Estimates for ideal, clean interfaces

compound & functional & remark & result \\
\hline
Cd(0001) deposited on V$_{2}$C(110) & surrogate r2SCAN+rVV10 & this method has passed no lab check, and failed one on pairs that react & ideal work of separation (W$_{sep}$) 2.27 J/m² \\
AlB$_{2}$(0001) on top of YMg(111) & surrogate r2SCAN+rVV10 & - & separation work 3.5 J/m² \\
Ti(0001) on HfO2(111) (baddeleyite structure) & surrogate r2SCAN+rVV10 & this method failed a lab check: a work of adhesion's change between two substrates & ideal work of separation (W$_{sep}$) 2.78 J/m² \\
HfTe$_{5}$(010) on top of GaP(111)B & surrogate r2SCAN+rVV10 & this method failed a lab check: work of separation & separation work 0.33 J/m² \\
LiTl(100) on top of Ti$_{2}$AlC(0001) & surrogate r2SCAN+rVV10 & - & separation work 2.66 J/m² \\
Pnma Cr3C(011) on Pnma NdRhO3(100) & surrogate r2SCAN+rVV10 & this method failed a lab check: work of separation & separation work 4.34 J/m² \\
Pt$_{3}$Sn(111) deposited on PdCoO$_{2}$(01$\bar{1}$2) & surrogate r2SCAN+rVV10 & this method has passed no lab check, and failed one on pairs that react & ideal work of separation (W$_{sep}$) 1.85 J/m² \\
I4/mcm W2B(211) on P63/mmc Be(10-11) & surrogate r2SCAN+rVV10 & - & separation work 4.42 J/m² \\